Task: estimate the ML-r2SCAN with HSE06's shift result for glassy Si0.63Ti0.24Zn0.13Ox (remark: a learned potential made the glass; this method failed a lab check).
Answer: estimated Tauc gap energy E_T 4.70 eV

Task: estimate the ML-r2SCAN with HSE06's shift result for amorphous Ti65La17Nb12Si6 oxide (remark: a learned potential made the glass; this method failed a lab check).
Answer: estimated Tauc gap energy E_T 4.19 eV

Q: What does ML-r2SCAN with HSE06's shift give for glassy S0.72As0.28 (remark: a learned potential made the glass; this method failed a lab check)?
A: The estimated Tauc gap energy E_T is 2.20 eV.

Q: What does ML-r2SCAN with HSE06's shift give for amorphous Ag27Si9Te33Se31 (remark: a learned potential made the glass; this method failed a lab check)?
A: The estimated Tauc gap energy E_T is 0.62 eV.

Q: What does ML-r2SCAN with HSE06's shift give for glassy Sb0.48Se0.47As0.05 (remark: a learned potential made the glass; this method failed a lab check)?
A: The estimated Tauc gap energy E_T is 0.85 eV.

Task: estimate the ML-r2SCAN with HSE06's shift result for glassy P0.81Ag0.19 (remark: a learned potential made the glass; this method failed a lab check).
Answer: estimated Tauc gap energy E_T 0.94 eV

Task: estimate the ML-r2SCAN with HSE06's shift result for glassy silicon calcium oxynitride (Si0.95Ca0.05O0.205N1.163) (remark: a learned potential made the glass; this method failed a lab check).
Answer: estimated Tauc gap energy E_T 4.66 eV

Task: estimate the ML-r2SCAN with HSE06's shift result for glassy Si0.5Ti0.34Ba0.16Ox (remark: a learned potential made the glass; this method failed a lab check).
Answer: estimated Tauc gap energy E_T 4.51 eV